Note: every value here is a machine-learned estimate of the named method's result; none was calculated or measured. Some random noise has been added.

The ML-r2SCAN prediction for the interfacial dopant segregation energy of the C_Ge substitutional defect placed at the GdSi-on-Ge(001) interface (remark: an idealized interface) is -2.1 eV.
ML-r2SCAN | Ag(111)/baddeleyite-type ZrO2(-111) with 7.5 Cl atoms per square nanometre between film and substrate (remark: not checked against measurements) | work of adhesion (energy per area to part the interface into relaxed surfaces, leaving the impurity where the energy is lower) | 0.4 J/m²
The ML-HSE06 result for the pair dissociation energy (energy needed to split the neutral pair into isolated neutral defects) of Ca substituting for Ge and a single Na atom replacing Ge in adjacent positions in the SiGe, ordered as zinc blende (the real alloy is random) lattice is 2.8 eV.
With the ML-r2SCAN functional, the interfacial dopant segregation energy for the W interstitial at the interface of Lu (hcp) on SiGe(001) (remark: an idealized interface) works out to -1.8 eV.
For anatase TiO2 with interstitial Na sitting right next to one Ru atom in an interstitial position, the complex binding energy (sum of the two neutral formation energies minus that of the neutral pair) at the ML-HSE06 level of theory is about 0.91 eV.
What does ML-r2SCAN give for the interfacial dopant segregation energy of the Se-on-Si substitution in the interfacial region of amorphous SiO1.22N0.52/SiGe(001) (remark: an idealized interface; a learned potential made the glass)? about -1.6 eV.
Property: neutral-pair binding energy; system: an interstitial Cu atom and Bi substituting for Ge in adjacent positions in the SiGe (F-43m) lattice; ML-HSE06 value: 0.3 eV.
The ML-HSE06 neutral complex binding energy for one Bi atom in place of a host N atom with an interstitial Cu atom as its nearest neighbour in BN (P63/mmc) is 0.8 eV.
Within the ML-r2SCAN+rVV10 approximation, the relaxed interfacial work of separation for Pt(111)/corundum-type Al2O3(0001) with S at 3/4 monolayer coverage between film and substrate (remark: this method failed a lab check: a work of adhesion's change between two substrates) takes the value about 0.53 J/m².
If ML-r2SCAN+rVV10 is used for an overlayer of Ir(111) on TiN(110) (rock salt structure) with 1.0e15 atoms/cm² of Cl at the buried interface (remark: this method has passed no lab check, and failed one on pairs that react), the resulting relaxed work of separation (impurity left on the energetically preferred surface) is 0.9 J/m².
At the ML-HSE06 level, the defect binding energy (pair and separate parts all uncharged, positive means bound) for an extra Cu atom between lattice sites paired with a single Al interstitial at nearest-neighbour distance in SiGe, ordered as zinc blende (the real alloy is random) is about 0.5 eV.
[ML-r2SCAN+rVV10] The work of adhesion (energy per area to part the interface into relaxed surfaces, leaving the impurity where the energy is lower) for the Pd(001)/InTaO4(-111) (wolframite structure) stack with 0.17 ML of Cr between the layers (remark: this method failed a lab check: a work of adhesion's change between two substrates) is 1.2 J/m².
Property: relaxed separation energy per unit area; system: Cu(111) deposited over 12.8 C atoms per square nanometre on paratellurite-type TeO2(101) (remark: this method failed a lab check: a work of adhesion's change between two substrates); ML-r2SCAN+rVV10 value: 0.5 J/m2.
For the nearest-neighbour configuration of La on the Si sublattice and the Fe-on-Si substitution in Si, ML-HSE06 gives the binding energy (drop in energy from two distant neutral defects to one neutral pair) as 1.50 eV.
We consider Br on the O sublattice paired with Be on the In sublattice at nearest-neighbour distance in In2O3 (Ia-3) (remark: all defects neutral), for which the ML-HSE06 binding energy is 4.06 eV.
